Surrogate-model predictions.

[ML-DFT (r2SCAN)] BaIrGa6 intermetallic in P4/mmm: interband ε2 (1 eV) = 41
[ML-DFT (r2SCAN)] Ta5Y in Cmmm: interband ε2 (1 eV) = 39
[ML-r2SCAN+rVV10] Hf3Mn4BiTe7 (hafnium manganese bismuth telluride) in Cmm2: interband ε2 (1 eV) = 6
[ML-DFT (r2SCAN)] Ba3C2N in P63/mmc: interband ε2 (1 eV) = 5.2
[ML-r2SCAN+rVV10] YLuGeAs in R3m: interband ε2 (1 eV) = 17
[ML-DFT (r2SCAN)] NbVIn2Ni12 intermetallic in P-4m2: interband ε2 (1 eV) = 73
[ML-DFT (r2SCAN)] Sr2Ag2Zn3 intermetallic in C2/m: interband ε2 (1 eV) = 33
[ML-DFT (r2SCAN)] Hf6Cu6O (hafnium copper oxide) in Fd-3m: interband ε2 (1 eV) = 42
[ML-r2SCAN+rVV10] Ca2IrAuN in P4/mmm: interband ε2 (1 eV) = 16
[ML-DFT (r2SCAN)] CaAg2AuZn intermetallic in Imm2: interband ε2 (1 eV) = 32
[ML-DFT (r2SCAN)] AgCdSb in Pnna: interband ε2 (1 eV) = 9
[ML-DFT (r2SCAN)] MgHf3Zn2Al18 intermetallic in Pmm2: interband ε2 (1 eV) = 58